Surrogate-model predictions (not calculations):

| Compound | Functional | Remark | Conduction band discontinuity ΔE$_c$ (positive if higher in the second layer) [eV] |
|---|---|---|---|
| Cd$_{0.5625}$Zn$_{0.4375}$Se–In$_{0.25}$Ga$_{0.75}$As$_{0.25}$Sb$_{0.75}$ heterointerface, strained to GaAs (001) | ML-HSE06 with spin–orbit coupling | this method failed a lab check | 0.33 |
| Al$_{0.625}$In$_{0.375}$As–In$_{0.375}$Al$_{0.625}$As$_{0.6875}$P$_{0.3125}$ heterointerface, strained to In$_{0.1875}$Al$_{0.8125}$P (001) | ML-HSE06 with spin–orbit coupling | this method failed a lab check | -0.07 |
| Zn$_{0.375}$Hg$_{0.625}$Te–InSb heterointerface, strained to CdTe (001) | ML-HSE06 with spin–orbit coupling | this method failed a lab check | 0.12 |
| In$_{0.5}$Al$_{0.5}$As$_{0.9375}$P$_{0.0625}$–InP heterointerface, strained to InP$_{0.8125}$Sb$_{0.1875}$ (001) | ML-HSE06 with spin–orbit coupling | this method failed a lab check | -0.21 |
| In0.1875Al0.8125Sb/In0.5Al0.5As0.5Sb0.5 on InAs0.6875Sb0.3125(001) | ML-HSE06 with spin–orbit coupling | this method failed a lab check | -0.66 |
| Si0.59375Ge0.40625/Si on Ge0.9Sn0.1(001) | ML-HSE06 with spin–orbit coupling | this method failed a lab check | -0.31 |
| Cd$_{0.6875}$Zn$_{0.3125}$Te–CdTe heterointerface, strained to MgS$_{0.3125}$Te$_{0.6875}$ (001) | ML-HSE06 with spin–orbit coupling | this method failed a lab check | -0.14 |
| InAs–Ga$_{0.25}$In$_{0.75}$Sb heterointerface, strained to InAs (001) | ML-HSE06 with spin–orbit coupling | this method failed a lab check | 0.74 |